# ML estimates for possibly hypothetical materials

Calculations on Ag1 Ga1 Mn2 Ru4 (R3̄m) with ML-r²SCAN yield a bulk elastic modulus of 202 GPa. Calculations on amorphous Y89B7Ge4 oxide with ML-r²SCAN+rVV10 (remark: a learned potential made the glass) yield a volumetric mass density of 5.01 g/cm^3. With ML-r²SCAN+rVV10, we obtain for AgYTe₂(001) deposited on trigonal SiO₂(101̄1), fit 2 (remark: this method failed a lab check) a work of interfacial separation of 1.64 J m⁻². Calculations on amorphous As67Al33 oxynitride with 20% N with ML-r²SCAN (remark: a learned potential made the glass) yield an E_form of -1.94 eV per atom. With ML-r²SCAN+rVV10, we obtain for a-Ta₃₈Al₂₁P₁₀Te₃₁ (at.%) (remark: a learned potential made the glass) an E of 70 GPa. Calculations on Al4 Cu1 In1 S8 (F4̄3m) with ML-r²SCAN0 yield a predicted bandgap of 3.02 eV. Calculations on the (11-20) surface of Ti9Fe2Si3Pt4 (R3m) with ML-r²SCAN yield a workfunction of 4.03 eV. Calculations on Ho1 In2 (P6/mmm) with ML-r²SCAN yield a plasma frequency ωp of 5.02 eV. With ML-HSE06 + SOC, we obtain for the InAs–In₀.₇₅Al₀.₂₅As₀.₃₇₅P₀.₆₂₅ heterointerface, strained to InAs (001) (remark: this method failed a lab check) a VBO (InAs relative to In₀.₇₅Al₀.₂₅As₀.₃₇₅P₀.₆₂₅) of 0.17 eV. With ML-r²SCAN+U, we obtain for Ag1 Cl8 Mn2 Pb1 (P1̄) a ΔEf of -1.27 eV per atom. With ML-r²SCAN, we obtain for the (103) surface of Co2 Li1 Ni2 (I4/mmm) a workfunction of 4.10 eV. Calculations on Zn3AsTe2 (P1) with ML-r²SCAN+rVV10 yield a predicted bandgap of 0.79 eV. With ML-r²SCAN, we obtain for F1 N1 S1 Y2 (Cmm2) (at 300 K) a lattice thermal conductivity κl in the absence of isotopic disorder of 6.2 W/mK. Calculations on a-Si₀.₉₂Ge₀.₀₈O₀.₈₇₈N₀.₇₄₈ with ML-r²SCAN with HSE06's shift (remark: a learned potential made the glass; this method failed a lab check) yield a predicted Tauc gap of 4.71 eV. With ML-r²SCAN, we obtain for As1 Lu1 O1 Zn1 (Cmc2₁) a hole effective mass of 0.37 mₑ. With ML-r²SCAN+rVV10, we obtain for a-Ca₂₀B₁₁Se₆₉ (at.%) (remark: a learned potential made the glass) a volumetric mass density of 3.89 g/cm^3. With ML-r²SCAN, we obtain for C₈H₆O₅Zn (Pca2₁) (at 300 K) a lattice thermal conductivity κl in the absence of isotopic disorder of 1.35 W/mK. Calculations on the (101̄10) surface of Be2 Ir6 Pd1 Si27 (R3̄m) with an ML model of the study of adsorption in HSE06 (starting from r²SCAN's structures) yield an energy of adsorption of CH₃ from the Heyd–Scuseria–Ernzerhof (HSE06) functional of -0.22 eV. With ML-r²SCAN+rVV10, we obtain for Ag2 B1 In1 S3 Se1 (P2/c) a hole effective mass of 1.12 mₑ. With ML-r²SCAN+rVV10, we obtain for Mn1 Na2 Se4 Sn1 (Cmc2₁) a hole effective mass of 2.67 mₑ. With ML-r²SCAN+rVV10 with HSE06 band edges, we obtain for a CoSn₂(101) contact to LiCl(100) (remark: this method failed a lab check) a Schottky barrier to the conduction band of 4.08 eV. With ML-r²SCAN with HSE06 band edges, we obtain for the V₃Rh–3C-SiC(110) interface (remark: this method failed a lab check) a Schottky barrier to the conduction band of 0.42 eV. With ML-r²SCAN+rVV10, we obtain for Gd(C₂O₄)Br·3H₂O (P2₁/c) an electron effective mass of 10.3 mₑ. With ML-r²SCAN+rVV10, we obtain for the (010) surface of Ba2 Hf1 O6 Ta1 (P2₁/c) a workfunction of 2.70 eV. Calculations on the (022̄1) surface of C1 Ir3 Li1 (R3) with ML-r²SCAN yield a workfunction of 4.66 eV. With ML-r²SCAN, we obtain for Ba5Cr2N6 (C2/c) an electron effective mass of 2.17 mₑ. Calculations on P on B's site in CsSi3BP4 (P21/m) with ML-r²SCAN+rVV10 with HSE06 band edges (remark: further charges may be stable) yield a trap level Et − Ev (+/0) of 0.75 eV. With ML-HSE, we obtain for a Tb-for-Li substitution in Li3 O4 P1 (Pmn2₁) (remark: further charges may be stable; 4f levels left out) a trap level Et − Ev (+/0) of 5.70 eV. Calculations on Pt₃Sn(111)/WC-terminated W₂C(110) with ML-r²SCAN+rVV10 (remark: this method failed a lab check) yield a work of separation (WoS) of 3.76 J m⁻². Calculations on Al3 Ga4 Mn9 (P4/mmm) with ML-r²SCAN yield a plasma frequency ωp of 3.19 eV. Calculations on TiVTaC (P2/m) with ML-r²SCAN, quasi-harmonic to first order yield a mean linear thermal expansion coefficient at 300 K from r2SCAN of 5.4 ×10⁻⁶ K⁻¹. Calculations on the PdIn–ZnO(101̄0) interface with ML-r²SCAN with HSE06 band edges (remark: this method failed a lab check) yield a Schottky barrier to the conduction band of 0.10 eV.